Machine-learning estimates, not calculations

With surrogate r2SCAN+rVV10, we obtain for I4/mmm WSi2(101) on R-3m GeSb2Te4(0001) (remark: this method failed a lab check: work of separation) an interfacial work of separation of 0.82 J/m2. Calculations on orthorhombic yttrium scandate (100) on top of monoclinic lanthanum oxyorthosilicate (100) with surrogate r2SCAN+rVV10 yield an interfacial work of separation of 1.87 J/m2. With surrogate r2SCAN+rVV10, we obtain for hexagonal LiPd(10-11) on top of rhombohedral boron suboxide (0001) (remark: this method failed a lab check: work of separation) an interfacial work of separation of 3.25 J/m2. With surrogate r2SCAN+rVV10, we obtain for trigonal titanium ditelluride (0001) on top of orthorhombic SrGa2Te4(110) (remark: this method failed a lab check: work of separation) an interfacial work of separation of 0.24 J/m2.